Machine-learning estimates, not calculations

With surrogate r2SCAN+rVV10, we obtain for P4/nmm zirconium silicon selenide (001) on an I4₁/a barium molybdate (001) substrate (remark: this method failed a lab check: work of separation) an ideal work of separation (W_sep) of 0.31 J m⁻².

With surrogate r2SCAN+rVV10, we obtain for indium(101) on a gallium nitride (112̄0) substrate (remark: this method failed its lab check) a separation work of 1.18 J m⁻².

With surrogate r2SCAN+rVV10, we obtain for I4/mcm Zr2Ni(211) on P63/mmc Mg(10-10) an ideal work of separation (W_sep) of 2.26 J m⁻².

With surrogate r2SCAN+rVV10, we obtain for P6₃/mmc ruthenium(101̄1) on a P6₃/mmc titanium(101̄0) substrate an ideal work of separation (W_sep) of 6.32 J m⁻².

With surrogate r2SCAN+rVV10, we obtain for Fm3̄m rubidium iodide (110) on a R3̄c gallium oxide (011̄2) substrate an ideal work of separation (W_sep) of 0.44 J m⁻².

Calculations on Pm3̄m YbIn(100) on a Fm3̄m potassium sulfide (111) substrate with surrogate r2SCAN+rVV10 (remark: this method failed a lab check: work of separation) yield an ideal work of separation (W_sep) of 0.58 J m⁻².

With surrogate r2SCAN+rVV10, we obtain for I4/mmm indium(101) on a Pm3̄m SrHg(100) substrate an ideal work of separation (W_sep) of 1.47 J m⁻².

With surrogate r2SCAN+rVV10, we obtain for Fm-3m TaC(100) on R-3m RbDyS2(11-20) (remark: this method failed a lab check: work of separation) an ideal work of separation (W_sep) of 0.89 J m⁻².

Calculations on Fm3̄m zirconium nitride (100) on a C2/m scandium disilicate (110) substrate with surrogate r2SCAN+rVV10 (remark: this method failed a lab check: work of separation) yield an ideal work of separation (W_sep) of 1.64 J m⁻².

Calculations on Fd3̄m SrPd₂(100) on a P6₃/mmc AlTi₄N₃(0001) substrate with surrogate r2SCAN+rVV10 yield an ideal work of separation (W_sep) of 3.35 J m⁻².

With surrogate r2SCAN+rVV10, we obtain for Fm3̄m cobalt(111) on a R3̄m KNdTe₂(101̄1) substrate (remark: this method failed a lab check: work of separation) an ideal work of separation (W_sep) of 1.01 J m⁻².

With surrogate r2SCAN+rVV10, we obtain for Pm3̄m ZrRh₃(100) on an I4/mmm TaNi₂(112) substrate an ideal work of separation (W_sep) of 5.13 J m⁻².

Calculations on P4₂/mnm iridium oxide (110) on a Pm3̄m KHgF₃(110) substrate with surrogate r2SCAN+rVV10 (remark: this method failed a lab check: work of separation) yield an ideal work of separation (W_sep) of 2.11 J m⁻².

Calculations on Im-3m Mo(111) on F-43m GaSb(111)A with surrogate r2SCAN+rVV10 (remark: this method failed a lab check: work of separation) yield an ideal work of separation (W_sep) of 3.15 J m⁻².

With surrogate r2SCAN+rVV10, we obtain for P4₂/mnm ruthenium dioxide (100) on a R3̄m SnSb₂Te₄(0001) substrate (remark: this method failed a lab check: work of separation) an ideal work of separation (W_sep) of 0.32 J m⁻².

Calculations on P6₃/mmc beryllium(101̄1) on a F4̄3m indium antimonide (111)A substrate with surrogate r2SCAN+rVV10 (remark: this method failed a lab check: work of separation) yield an ideal work of separation (W_sep) of 1.23 J m⁻².

With surrogate r2SCAN+rVV10, we obtain for Fm3̄m yttrium dodecaboride (110) on a Cmcm sodium tetrafluoroaluminate (010) substrate (remark: this method failed a lab check: work of separation) an ideal work of separation (W_sep) of 0.72 J m⁻².

Calculations on Pm3̄m ScPd₃(100) on a Pbam Ru₅Si₃(100) substrate with surrogate r2SCAN+rVV10 yield an ideal work of separation (W_sep) of 3.87 J m⁻².

With surrogate r2SCAN+rVV10, we obtain for Pm3̄m ScPt(110) on a P6₃/mmc carbon(0001) substrate an ideal work of separation (W_sep) of 0.65 J m⁻².

With surrogate r2SCAN+rVV10, we obtain for Fm3̄m lithium chloride (100) on an Ama2 Sr₂SnS₄(100) substrate an ideal work of separation (W_sep) of 0.34 J m⁻².

With surrogate r2SCAN+rVV10, we obtain for P6₃/mmc zinc(0001) on a F4̄3m boron phosphide (110) substrate (remark: this method failed a lab check: work of separation) an ideal work of separation (W_sep) of 1.28 J m⁻².

Calculations on Fm3̄m thorium monoselenide (100) on a Fm3̄m niobium nitride (100) substrate with surrogate r2SCAN+rVV10 yield an ideal work of separation (W_sep) of 1.33 J m⁻².

With surrogate r2SCAN+rVV10, we obtain for Pnma strontium zirconate (001) on a F4̄3m beryllium sulfide (110) substrate an ideal work of separation (W_sep) of 1.78 J m⁻².

Calculations on Pa3̄ palladium diarsenide (110) on a Pm3̄m Ni₃Ge(110) substrate with surrogate r2SCAN+rVV10 yield an ideal work of separation (W_sep) of 3.33 J m⁻².

With surrogate r2SCAN+rVV10, we obtain for P6₃/mmc vanadium phosphide (101̄0) on an I4/mmm neodymium oxytelluride (103) substrate (remark: this method failed a lab check: work of separation) an ideal work of separation (W_sep) of 0.74 J m⁻².

With surrogate r2SCAN+rVV10, we obtain for I-42d ZnSnP2(100) on Pm-3m PbTiO3(110) an ideal work of separation (W_sep) of 1.05 J m⁻².

With surrogate r2SCAN+rVV10, we obtain for P4/nmm barium hydride iodide (001) on a Fm3̄m magnesium oxide (100) substrate an ideal work of separation (W_sep) of 0.23 J m⁻².

Calculations on P2₁3 cobalt monosilicide (100) on an I4₁/amd tungsten monoboride (112) substrate with surrogate r2SCAN+rVV10 yield an ideal work of separation (W_sep) of 3.94 J m⁻².

With surrogate r2SCAN+rVV10, we obtain for P4/mmm FeNi(101) on Fm-3m SrCl2(111) (remark: this method failed a lab check: work of separation) an ideal work of separation (W_sep) of 0.66 J m⁻².

With surrogate r2SCAN+rVV10, we obtain for Pm-3m TmAu(111) on R-3m B13C2(0001) an ideal work of separation (W_sep) of 3.27 J m⁻².

Calculations on Fd-3m Bi2Ru2O7(111) on R-3m Bi(0001) with surrogate r2SCAN+rVV10 yield an ideal work of separation (W_sep) of 0.64 J m⁻².

Calculations on Pm3̄m HfRu(100) on an I4/mcm dihafnium silicide (001) substrate with surrogate r2SCAN+rVV10 yield an ideal work of separation (W_sep) of 5.82 J m⁻².